Estimates, from a fitted model

For each compound: ML-estimated highest phonon frequency [cm⁻¹]; ML-estimated melting point [K]; ML-estimated modulus of compression [GPa]; ML-estimated thermal expansion coefficient α [ppm/K]; ML-estimated polycrystalline Young's modulus [gigapascals]
AgTa0.1Nb0.9O3 [Pbcm, orthorhombic]: 810 1404 140 9 144
Ba2TmCu2.85Sr0.15O6 [P4/mmm, tetragonal]: 620 1733 90 14 129
TeAsPt: 220 1219 120 11 129
Ba2ZnTeO6: 720 1838 130 13 149
TiO12Br4: 890 560 27 32 45.7
Na2RhC2: 1800 1190 48 21 58
Al4C2.76In0.24: 830 2011 160 8 243
LiAgGe2: 350 738 60 20 66
ScH6Br3Sb2: 2200 485 13 25 17.5
Co2P3N7: 1200 1461 160 7.5 241
EuSbO4 [P21/c, monoclinic]: 740 1826 150 6.3 172
MnNCl: 1000 881 33 19 49.0
Al2In5Sb3P4: 390 1075 64 5.5 76
Si1.6Ge0.4NCl5: 990 383 11 23 15.6
Tl1.84Cs0.16TeI6 [P21/c, monoclinic]: 160 663 15 34 17.5
Cr2SeO6: 840 1557 190 6.9 258
Cs2Ni(TeO4)2: 790 1356 55 17 70
Ba2Cu(ClO)2: 480 1334 55 19 76
ZnPdSeO6: 730 982 130 10 158
SmHo2O2: 390 2152 90 12 123
Ba2Cd2ClF7: 440 1248 59 19 60
AlCdO3: 720 1719 190 8 204
AgSN: 1300 564 26 21 28.5
InAl2Se4: 430 1213 30 10 42.3